# Surrogate-model predictions for known or invented materials (not simulated directly)

ML-HSE06 predicts that YTlI4 in C2/m has a predicted band gap of 2.71 eV.
ML-HSE06 predicts that Zn2SrK2Se4 in P2_1/c has a predicted band gap of 2.83 eV.
ML-HSE06 gives LaBaCl5 in C2/c a predicted band gap of 5.58 eV.
ML-HSE06 predicts that Ga4HgGeAs4S5 in Pmmn has a predicted band gap of 1.42 eV.
ML-HSE06 gives RuGa2CoO8 in Cmmm a predicted band gap of 0.51 eV.
ML-HSE06 predicts that PaBa2Cs3S6 in C2/m has a predicted band gap of 3.36 eV.
ML-HSE06 predicts that LiSrNb2O6F in I-4m2 has a predicted band gap of 3.53 eV.
ML-HSE06 gives Ag4TeS in C2/c a predicted band gap of 0.24 eV.